Surrogate-model predictions for possibly hypothetical materials (not simulated directly).

Crystal & Theory & n-type SBH [eV] \\
\hline
In(101)/orthorhombic perovskite-structured CaTiO3(100) & ML-r2SCAN+rVV10 with HSE06 band edges & 0.1 \\
Ga(010)/In2O3(11−20) (corundum type) & ML-r2SCAN+rVV10 with HSE06 band edges & -0.7 \\